{"formula": "LiAuI4 homobilayer", "xc": "ML-r2SCAN+rVV10", "remark": "this method failed a lab check", "work of separation [J/m2]": 0.247}
{"formula": "FePSe4 homobilayer", "xc": "ML-r2SCAN+rVV10", "remark": "this method failed a lab check", "work of separation [J/m2]": 0.256}
{"formula": "bilayer TaAlTe4", "xc": "ML-r2SCAN+rVV10", "remark": "this method failed a lab check", "work of separation [J/m2]": 0.311}
{"formula": "TaNiSe3 homobilayer", "xc": "ML-r2SCAN+rVV10", "remark": "this method failed a lab check", "work of separation [J/m2]": 0.339}
{"formula": "bilayer CdPSe", "xc": "ML-r2SCAN+rVV10", "remark": "this method failed a lab check", "work of separation [J/m2]": 0.300}
{"formula": "Cd3In2S6 homobilayer", "xc": "ML-r2SCAN+rVV10", "remark": "this method failed a lab check", "work of separation [J/m2]": 0.435}
{"formula": "TaF4 homobilayer", "xc": "ML-r2SCAN+rVV10", "remark": "this method failed a lab check", "work of separation [J/m2]": 0.444}
{"formula": "HfOSe homobilayer", "xc": "ML-r2SCAN+rVV10", "remark": "this method failed a lab check", "work of separation [J/m2]": 0.347}
{"formula": "TiPdS4 homobilayer", "xc": "ML-r2SCAN+rVV10", "remark": "this method failed a lab check", "work of separation [J/m2]": 0.339}
{"formula": "Ti2AsSe2 homobilayer", "xc": "ML-r2SCAN+rVV10", "remark": "this method failed a lab check", "work of separation [J/m2]": 0.373}
{"formula": "InGaS3 homobilayer", "xc": "ML-r2SCAN+rVV10", "remark": "this method failed a lab check", "work of separation [J/m2]": 0.259}
{"formula": "AgTe homobilayer", "xc": "ML-r2SCAN+rVV10", "remark": "this method failed a lab check", "work of separation [J/m2]": 0.366}